These calculated values have been blurred a little, so none is exact

Crystal & Symmetry & Case & Method & Remark & Result \\
\hline
low quartz (SiO2) & - & first-neighbour pair formed by interstitial Cu and Mg on the Si sublattice & approximate HSE06 & Mg_Si–Cu_i(+1) can rearrange into a lower defect; Mg_Si–Cu_i can rearrange into a lower defect; the host may rearrange around Mg_Si(0) & binding energy (positive if they attract) (Mg_Si(0) + Cu_i(+1) → Mg_Si–Cu_i(+1)) 2.93 eV \\
monoclinic HfO2 & P21/c & complex of W substituting for Hf and Si at a site normally held by Hf at nearest-neighbour separation & approximate HSE06 & some electrons of Si_Hf–W_Hf(-3) may be the host's own; some electrons of Si_Hf(-2) may be the host's own & binding energy (attraction positive) for Si_Hf(-2) + W_Hf(-1) → Si_Hf–W_Hf(-3) -0.25 eV \\
YOF & R-3m & interstitially diffusing Hf in charge state +2, rhombohedral, unpaired electrons: 2 & approximate r2SCAN & If the spin changes on the way, to 0 unpaired electrons, the barrier in r2SCAN could be as low as 3.91 eV & activation energy for migration (within the (0 0 1) plane) 4.01 eV \\
3C-SiC & F-43m & P substituting for Si beside B in place of one Si atom & approximate HSE06 & at or just beyond a band edge in HSE06 & energy of the +1/0 transition above the valence band top -0.15 eV \\
beta-Ga2O3 & C2/m & C on O's site next to Fe on Ga's site & approximate HSE06 & the host may rearrange around C_O–Fe_Ga(+6); C_O–Fe_Ga(+6) may not be converged; C_O(+5) may not be converged & charge-conserving binding energy for C_O(+5) + Fe_Ga(+1) → C_O–Fe_Ga(+6) 2.97 eV \\
sapphire (Al2O3) & - & Y_Al-V_Al complex & approximate HSE06 & the host may rearrange around Y_Al–v_Al(+3); Y_Al–v_Al can rearrange into a lower defect; v_Al(+2) can rearrange into a lower defect; the host may rearrange around v_Al(+2); v_Al can rearrange into a lower defect & energy lowering upon pairing, Y_Al(+1) + v_Al(+2) → Y_Al–v_Al(+3) 0.83 eV \\
diamond cubic Si & - & Au on Si's site next to interstitial C & approximate HSE06 & Au_Si–C_i can rearrange into a lower defect & charge-neutral pair binding energy 0.8 eV \\
periclase (MgO) & - & F_O-Sc_Mg pair & approximate HSE06 & - & binding energy of the pair in charge state 0 0.48 eV \\